# Approximate values from a learned model

| Crystal | Space group | Theory | G-modulus [GPa] |
|---|---|---|---|
| Hf6Zn2N | P-3m1 | ML-r²SCAN | 63 |
| RbNaLi6Si8O20 | P2/m | ML-r2SCAN+U | 31.2 |
| LaYTe3 | Pnma | ML-r2SCAN+rVV10 | 25.1 |
| Ba7In3O2 | I4/mmm, no. 139 | ML-r2SCAN+rVV10 | 16.1 |
| Y2Sc7AlSi2Rh | I-4m2, no. 119 | ML-r²SCAN | 38.3 |
| KAg3Sc4S8 | R-3m, no. 166 | ML-r²SCAN | 23.5 |
| C6H12CaN4O9S2 | P-1, no. 2 | ML-r2SCAN+rVV10 | 11.8 |
| C12H17N3O2 | P-1, no. 2 | ML-r²SCAN | 5.5 |
| Hf3Se4 | P-62m, no. 189 | ML-r2SCAN+rVV10 | 53 |
| Ba16MnGe16Si15 | R3 | ML-r²SCAN | 33.4 |
| LiGdS2 | R-3m, no. 166 | ML-r2SCAN+rVV10 | 30.8 |
| Ho8V7As3S12 | P21, no. 4 | ML-r²SCAN | 57 |
| Y2Ag2In | P4/mbm, no. 127 | ML-r²SCAN | 28.5 |
| ReIr7 | Fm-3m, no. 225 | ML-r²SCAN | 243 |
| Be3Se2S | P422, no. 89 | ML-r2SCAN+rVV10 | 56 |
| Ag2CoFeO6 | C2/m | ML-r²SCAN | 52 |
| Mg15Si14Sb21As7P2 | I-4m2, no. 119 | ML-r²SCAN | 24.4 |
| La6Y2TlBiTeSe13 | P1, no. 1 | ML-r2SCAN+rVV10 | 25.0 |
| NiIr2Zn5 | I4/mmm, no. 139 | ML-r²SCAN | 70 |
| Zr6CuAg2 | P-62m, no. 189 | ML-r²SCAN | 31.7 |
| Er2Fe3Al | R-3m, no. 166 | ML-r²SCAN | 56 |
| Tm6Zn23 | Fm-3m, no. 225 | ML-r2SCAN+rVV10 | 54 |
| Hf3Ti4Ir2O18 | Cmc21, no. 36 | ML-r2SCAN+U | 86 |
| Ba6CoSn2Rh3O18 | C2/m | ML-r2SCAN+U | 65 |